formula	space group	system	method	remark	result
A15 Nb$_{3}$Au(111)/rhombohedral LiTaO$_{3}$(11$\bar{2}$0) contact	-	-	ML-r2SCAN+rVV10 with HSE06 band edges	this method failed a lab check	n-SBH 0.79 eV
Zn$_{0.47}$Ga$_{0.2}$Al$_{0.19}$Zr$_{0.14}$O$_{1.335}$ glass	-	-	ML-r2SCAN+rVV10	a learned potential made the glass	energy of formation -2.35 eV/atom
Ba$_{2}$Au$_{7}$In(112)	P$\bar{4}$m2, #115	-	ML-RPBE	-	RPBE-calculated oxygen adsorption energy ΔE_O* 0.84 eV
Co$_{2}$Ru$_{3}$In(10$\bar{1}$1)	P$\bar{3}$m1, #164	-	ML-DFT-r2SCAN	-	specific surface energy 2.04 J/m²
Mg$_{4}$Sn$_{2}$Ge$_{3}$Os$_{3}$	P2$_{1}$3, #198	-	ML-DFT-r2SCAN	without LO-TO splitting	highest Γ-point phonon frequency 322 cm^-1
RbTa$_{3}$O$_{6}$(SeO$_{3}$)$_{2}$	P$\bar{3}$m1, #164	vacant Rb site, at the defect's most favorable μ limit	ML-r2SCAN with HSE06 band edges	further charges may be stable	defect formation energy at mid-gap 0.81 eV
Ca$_{3}$FrAlAs$_{2}$Se$_{2}$	P2/m, #10	-	ML-DFT-HSE06	-	E$_{form}$ -1.47 eV/atom
monolayer PdSe2 on Pt(111)	-	-	ML-r2SCAN+rVV10	-	unrelaxed work of separation W$_{sep}$ 1.78 J/m²
face-centered cubic Zn	-	isolated Si solute atom	ML-DFT-r2SCAN	-	heat of solution with respect to the pure elemental solute 0.87 eV
Ga$_{6}$Bi$_{2}$C$_{3}$S$_{6}$	I$\bar{4}$2d, #122	-	ML-GW (G₀W₀@r2SCAN)	-	predicted band-gap energy 1.85 eV
SiO$_{2}$/HfO$_{2}$ (amorphous, oxide dipole layer with Po/Yb = 50/50)	-	-	ML-DFT-r2SCAN	a learned potential made the glass; this method failed a lab check; the HfO2 is largely crystalline	V$_{t}$ shift -0.693 V
Sc$_{3}$BSe$_{6}$(110)	Cmc2$_{1}$, #36	-	ML-DFT-r2SCAN	-	valence band maximum below the vacuum level 5.80 eV
Si$_{0.54}$La$_{0.33}$Sr$_{0.13}$O$_{1.705}$ glass	-	-	ML-DFT-r2SCAN	a learned potential made the glass	ΔE$_{f}$ -3.29 eV/atom
Ta$_{2}$Se/single-layer ZrSe$_{3}$ contact	-	-	ML-r2SCAN+rVV10	-	unrelaxed work of separation W$_{sep}$ 0.53 J/m²
Hf$_{3}$TiO$_{8}$	I$\bar{4}$2m, #121	Nd substitutional on Hf, at the defect's most favorable μ limit	ML-r2SCAN with HSE06 band edges	further charges may be stable	defect formation energy at mid-gap 0.52 eV
hexagonal ZnO(0001)B/zinc-blende ZnTe(111)B stack	-	-	ML-r2SCAN+rVV10	this method failed a lab check	work of separation 1.74 J/m²